Estimates for ideal, clean interfaces

| Compound | Theory | Remark | Work of separation [J/m²] |
|---|---|---|---|
| TiSe(10$\bar{1}$0) on an YPtSb(100) substrate | estimated r²SCAN+rVV10 | this method failed a lab check: work of separation | 1.64 |
| PtAs$_{2}$(100) on a SnF$_{3}$(100) substrate | estimated r²SCAN+rVV10 | - | 0.5 |
| Y$_{3}$TaO$_{7}$(110) on a BaTiF$_{6}$(11$\bar{2}$0) substrate | estimated r²SCAN+rVV10 | - | 0.72 |
| Ti(10$\bar{1}$0) on a Ni(111) substrate | estimated r²SCAN+rVV10 | - | 5.21 |
| V$_{3}$B$_{4}$(001) on a Cu(110) substrate | estimated r²SCAN+rVV10 | - | 3.93 |
| hexagonal NbN(10$\bar{1}$0) on a TiTc(111) substrate | estimated r²SCAN+rVV10 | - | 3.31 |
| Ca(100) on a Cu(111) substrate | estimated r²SCAN+rVV10 | - | 2.07 |
| Fm-3m Co2MnSi(110) on P-3m1 Ta2C(01-11) | estimated r²SCAN+rVV10 | - | 3.82 |